Estimates for ideal, clean interfaces

At the estimated r2SCAN+rVV10 level, dititanium oxide (01-11) [P-3m1] covered by Ir3Si4(100) [Pnma] shows an interface separation energy of 3.43 J m-2. According to estimated r2SCAN+rVV10, potassium hexachlorostannate (110) [Fm-3m] covered by Sr3SiO(100) [Pnma] has an interface separation energy of 1.38 J m-2. According to estimated r2SCAN+rVV10, copper gallium diselenide (101) [I-42d] covered by tantalum borate (100) [I41/amd] has an interface separation energy of 0.51 J m-2. At the estimated r2SCAN+rVV10 level, P63/mmc Nb2GaC(0001) on P-3m1 Rb2PtC2(10-10) (remark: this method failed a lab check: work of separation) shows an interface separation energy of 0.52 J m-2. At the estimated r2SCAN+rVV10 level, I4/mcm Cr5B3(001) on P63/mcm Nb5N6(10-10) shows an interface separation energy of 5.04 J m-2. At the estimated r2SCAN+rVV10 level, P4/mbm Hf3Si2(100) on Fm-3m SrCl2(110) (remark: this method failed a lab check: work of separation) shows an interface separation energy of 1 J m-2. At the estimated r2SCAN+rVV10 level, silver aluminum selenide (110) [I-42d] covered by cadmium oxide (100) [Fm-3m] shows an interface separation energy of 1.02 J m-2. According to estimated r2SCAN+rVV10, potassium telluride (111) [Fm-3m] covered by niobium digermanide (0001) [P6222] (remark: this method failed a lab check: work of separation) has an interface separation energy of 0.44 J m-2. According to estimated r2SCAN+rVV10, dimolybdenum boride (101) [I4/mcm] covered by HoMg(100) [Pm-3m] has an interface separation energy of 3.57 J m-2. According to estimated r2SCAN+rVV10, ruthenium(0001) [P63/mmc] covered by Mo3Ga(111) [Pm-3n] has an interface separation energy of 5.18 J m-2. At the estimated r2SCAN+rVV10 level, bismuth iridate (100) [Fd-3m] covered by Nb5Te4(110) [I4/m] shows an interface separation energy of 1.26 J m-2. According to estimated r2SCAN+rVV10, sodium bismuthate (0001) [R-3] covered by gallium fluoride (0001) [R-3c] has an interface separation energy of 0.44 J m-2. At the estimated r2SCAN+rVV10 level, rubidium hexachloroplatinate (110) [Fm-3m] covered by titanium trisulfide (10-1) [P21/m] shows an interface separation energy of 0.27 J m-2. According to estimated r2SCAN+rVV10, P42/nmc HgI2(001) on F-43m SiC(111)B has an interface separation energy of 0.84 J m-2. At the estimated r2SCAN+rVV10 level, nickel fluoride (100) [P42/mnm] covered by ruthenium dioxide (100) [P42/mnm] (remark: this method failed a lab check: work of separation) shows an interface separation energy of 2.4 J m-2. At the estimated r2SCAN+rVV10 level, HfPdSn(100) [F-43m] covered by cobalt monosilicide (110) [P213] (remark: this method failed a lab check: work of separation) shows an interface separation energy of 2.64 J m-2. According to estimated r2SCAN+rVV10, a lanthanum(111)/B-terminated scandium diboride (11−21) stack (remark: this method has passed no lab check, and failed one on pairs that react) has a work of interfacial separation per unit area of 3.59 J m-2. At the estimated r2SCAN+rVV10 level, CaTi2O4(021) [Cmcm] covered by copper(100) [Fm-3m] shows an interface separation energy of 2.57 J m-2. At the estimated r2SCAN+rVV10 level, Ti2InN(0001) [P63/mmc] covered by magnesium(0001) [P63/mmc] shows an interface separation energy of 3.14 J m-2. At the estimated r2SCAN+rVV10 level, silicon diselenide (010) [Ibam] covered by Mo3B2(201) [P4/mbm] (remark: this method failed a lab check: work of separation) shows an interface separation energy of 1.48 J m-2. At the estimated r2SCAN+rVV10 level, P-6m2 TaN(10-11) on Fm-3m PtIn2(111) shows an interface separation energy of 3 J m-2. According to estimated r2SCAN+rVV10, Zr3AlN(021) [Cmcm] covered by TaMoN(001) [P4/nmm] has an interface separation energy of 2.78 J m-2. According to estimated r2SCAN+rVV10, Pm-3m BaNbO3(100) on P42/mnm CrO2(100) has an interface separation energy of 2.28 J m-2. According to estimated r2SCAN+rVV10, palladium monosilicide (011) [Pnma] covered by NbRh3(100) [Pm-3m] has an interface separation energy of 3.96 J m-2. At the estimated r2SCAN+rVV10 level, thorium disulfide (001) [Pnma] covered by magnesium iodide (0001) [P-3m1] shows an interface separation energy of 0.34 J m-2. According to estimated r2SCAN+rVV10, Pnma Nb2C(011) on I-42d MgGeP2(001) (remark: this method failed a lab check: work of separation) has an interface separation energy of 2.61 J m-2. According to estimated r2SCAN+rVV10, palladium(111) [Fm-3m] covered by sodium(110) [Im-3m] has an interface separation energy of 1.99 J m-2. According to estimated r2SCAN+rVV10, trichromium silicide (100) [Pm-3n] covered by niobium-tin(110) [Pm-3n] has an interface separation energy of 4.94 J m-2. According to estimated r2SCAN+rVV10, zinc telluride (100) [F-43m] covered by molybdenum disilicide (001) [I4/mmm] (remark: this method failed a lab check: work of separation) has an interface separation energy of 1.15 J m-2. According to estimated r2SCAN+rVV10, LiTa3O8(110) [C2/c] covered by potassium tetrafluoroaluminate (001) [P4/mbm] has an interface separation energy of 0.21 J m-2. At the estimated r2SCAN+rVV10 level, niobium monoboride (111) [Cmcm] covered by zirconium disilicide (021) [Cmcm] shows an interface separation energy of 3.54 J m-2. According to estimated r2SCAN+rVV10, Nb3Si(100) [P42/n] covered by TbMg(110) [Pm-3m] has an interface separation energy of 2.59 J m-2.